Surrogate-model predictions

formula; symmetry; system; functional; remark; result
m-zirconia; -; complex formed by In substituting for Zr and Zn substituting for Zr (In_{Zr}–Zn_{Zr}); ML-HSE06; shallow levels aren't counted; acceptor ionization energy (-/0) 0.94 eV
α-alumina; R-3c; complex formed by C substituting for O and Cr in an interstitial position (C_{O}–Crᵢ); estimated HSE06; shallow levels aren't counted; transition level (5+/6+) above E_v 0.79 eV
2H-tungsten diselenide; P6₃/mmc; complex formed by Fe substituting for W and Ga substituting for W (Fe_{W}–Ga_{W}); ML-predicted HSE06; shallow levels aren't counted; donor level (0/+) above E_v 0.04 eV
bixbyite indium oxide; Ia-3; complex formed by Cu substituting for In and Te substituting for O (Cu_{In}–Te_{O}); ML-estimated HSE06; shallow levels aren't counted; transition level (2-/0) above E_v 2.32 eV
hafnium oxide; Pca2₁; complex formed by P substituting for Hf and Ti substituting for Hf (P_{Hf}–Ti_{Hf}); ML-predicted HSE06; shallow levels aren't counted; transition level (2-/0) above E_v 4.33 eV
aluminum nitride; -; complex formed by a N-site vacancy and Fe in an interstitial position (V_{N}–Feᵢ); ML-predicted HSE06; shallow levels aren't counted; triple donor level (2+/3+) above E_v 0.7 eV
quartz-type germanium dioxide; -; complex formed by C substituting for O and Y substituting for Ge (C_{O}–Y_{Ge}); ML-predicted HSE06; shallow levels aren't counted; donor level (0/+) above E_v 3.34 eV
β-gallium oxide; -; complex formed by C substituting for O and Lu substituting for Ga (C_{O}–Lu_{Ga}); surrogate HSE06; shallow levels aren't counted; double acceptor level (2-/-) above E_v 3.9 eV
silicon; -; complex formed by Pd on a lattice site and Pd on a lattice site (Pd_{Si}–Pd_{Si}); ML-estimated HSE06; shallow levels aren't counted; donor level (0/+) above E_v 0.27 eV
β-silicon nitride; P6₃/m; complex formed by Lu substituting for Si and Zn substituting for Si (Lu_{Si}–Zn_{Si}); surrogate HSE06; shallow levels aren't counted; triple acceptor level (3-/2-) above E_v 2.56 eV
anatase TiO2; I41/amd; P on O's site next to Y on Ti's site; ML-HSE06; shallow levels aren't counted; transition level (2-/+) above E_v 2.81 eV
gallium nitride; -; complex formed by Sb substituting for Ga and O in an interstitial position (Sb_{Ga}–Oᵢ); ML-HSE06; shallow levels aren't counted; transition level (0/2+) above E_v 1.65 eV
4H-SiC; P63mc; Be on Si's site next to Zn on Si's site; ML-HSE06; shallow levels aren't counted; triple acceptor level (3-/2-) above E_v 1.58 eV
gallium phosphide; -; complex formed by Hf substituting for Ga and Ta substituting for Ga (Hf_{Ga}–Ta_{Ga}); ML-HSE06; shallow levels aren't counted; double donor level (+/2+) above E_v 0.88 eV
h-boron nitride; P6₃/mmc; complex formed by Ge substituting for B and vanadium in an interstitial position; ML-HSE06; shallow levels aren't counted; triple donor level (2+/3+) above E_v 0.93 eV
alpha-quartz silica; -; complex formed by B substituting for Si and Sc substituting for Si (B_{Si}–Sc_{Si}); surrogate HSE06; shallow levels aren't counted; donor level (0/+) above E_v 0.38 eV
cubic yttrium oxide; Ia-3; complex formed by F substituting for O and Ni substituting for Y (F_{O}–Ni_{Y}); ML-predicted HSE06; shallow levels aren't counted; acceptor ionization energy (-/0) 4.19 eV
zircon-type hafnium silicate; -; complex formed by Cu substituting for Hf and a Si antisite on the Hf site (Cu_{Hf}–Si_{Hf}); ML-estimated HSE06; shallow levels aren't counted; acceptor ionization energy (-/0) 1.09 eV
C; Fd-3m; Mg on C's site next to Ru on C's site; estimated HSE06; shallow levels aren't counted; double donor level (+/2+) above E_v 1.29 eV
calcium fluoride; Fm-3m; complex formed by B substituting for Ca and a F-site vacancy (B_{Ca}–V_{F}); surrogate HSE06; shallow levels aren't counted; double acceptor level (2-/-) above E_v 8.81 eV
HZO; Pc; complex formed by P substituting for Zr and Re substituting for Hf (P_{Zr}–Re_{Hf}), atomically ordered alloy; ML-estimated HSE06; shallow levels aren't counted; transition level (3+/4+) above E_v 2.43 eV
α-tin monoxide; P4/nmm; complex formed by Ag substituting for Sn and Na substituting for Sn (Ag_{Sn}–Na_{Sn}); ML-HSE06; shallow levels aren't counted; acceptor ionization energy (-/0) 0.34 eV
wurtzite BeO; P63mc; Cl on O's site next to Li on Be's site; surrogate HSE06; shallow levels aren't counted; double donor level (+/2+) above E_v 0.23 eV
InGaZnO4; P2/m; Ba on Zn's site next to Nb on In's site, an ordered alloy; ML-estimated HSE06; shallow levels aren't counted; triple donor level (2+/3+) above E_v 0 eV